Crystal	Symmetry	Case	Functional	Remark	Result
interface of silicon with Ge1−xSnx (x = 0.03125) grown on Si0.5625Ge0.4375(110)	-	-	ML-HSE06 with spin–orbit coupling	this method failed a lab check	band offset CBM(Ge0.96875Sn0.03125) − CBM(Si) 0.30 eV
LiMg2ZnRhO5	Cm	-	ML-HSE06	-	predicted energy gap 3.21 eV
Tl3K2IrO6	C2/m	-	ML-r²SCAN	-	formation energy -1.05 eV atom⁻¹
Hf3Ge2(100) contact on tungsten trioxide (001), lattice match 2	-	-	ML-r²SCAN+rVV10 with HSE06 band edges	this method failed a lab check	n-type Schottky barrier -0.91 eV
LaGaSe2	Cmcm	(111) slab	ML-r²SCAN+rVV10	-	surface formation energy 0.67 J m⁻²
ZrPt2P	I41/amd	neutral vacant Pt site, Pt-rich regime	ML-r²SCAN	-	defect formation energy 1.12 eV
Th2N2Te	P-3m1	-	ML-r²SCAN	-	shear elastic modulus 57 GPa
Ga3AlN4	Pm	Mg on Al's site	an ML model of the study of a defect (r²SCAN, against HSE06's band edges, with one trapped carrier's self-interaction removed)	further charges may be stable	E_f(defect) at E_F = (E_V + E_C)/2 for the most favorable chemical potentials 0.70 eV
CuAu2InSe4	Cm	(22-1) slab	ML-r²SCAN	-	surface formation energy 0.26 J m⁻²
Cr2CdFe2SnO8	P21	-	ML-r²SCAN	-	hole eff. mass 16.2 m_0
Pm-3m NiAl(110) on P3121 GeO2(10-10)	-	-	ML-r²SCAN+rVV10 with HSE06 band edges	this method failed a lab check	n-type Schottky barrier 1.21 eV
LaCdP2	P4/nmm	(103) surface	ML-r²SCAN+rVV10	-	work function Φ 3.74 eV